# Output of a DFT surrogate (not simulated directly)

ML-DFT-r2SCAN run on Nb4AlB6 in P-6m2, No. 187 (remark: probably metallic, and in good metals electrons carry most of the heat) finished: minimum lattice contribution to the thermal conductivity = 2.17 W/mK
ML-r2SCAN+rVV10 run on YCuZrSe3 in P21/m finished: DOS effective mass m*_DOS (holes) = 1.85 m0
ML-DFT-r2SCAN run on BaNi3Ga2 in P6/mmm, No. 191 finished: C12 = 62 GPa
ML-DFT-r2SCAN run on LiHSO3 in P212121, No. 19 finished: band center of the strongest IR absorption = 2596 cm-1
ML-DFT-r2SCAN run on MgMnGa3Co3Rh in P-31m, No. 162 finished: J_s = 0.033 T
ML-r2SCAN+rVV10 run on Pt4Se8Br7F in P21/m, No. 11 finished: estimated direct band gap with SOC = 0.95 eV
ML-r2SCAN+rVV10 run on amorphous Al10Se58S32 (remark: a learned potential made the glass) finished: average coordination number Z = 2.4
ML-DFT-r2SCAN run on In2Fe7 in P-3m1, No. 164 finished: C11 = 210 GPa
ML-DFT-r2SCAN run on HfC in Fm-3m finished: solar absorptance of an opaque sample = 52.0 %
ML-DFT-r2SCAN run on Tb6Mg22Zr in R3m, No. 160 finished: C33 = 86 GPa
ML-DFT-r2SCAN run on Mn3Ni3Sn8Ge4Ir6 in P-3m1 finished: cohesion energy = 4.75 eV atom⁻¹
ML-DFT-r2SCAN run on La2RuIrIn4 in Amm2 finished: 633 nm reflectance = 50.1 %